Estimates for ideal, clean interfaces

1. Pt₂Si(112)/Cr₅B₃(101): surrogate r2SCAN+rVV10 separation work 4.01 J/m²
2. P63mc ZnO(0001)A on R-3m YOF(01-12): surrogate r2SCAN+rVV10 separation work 1.24 J/m²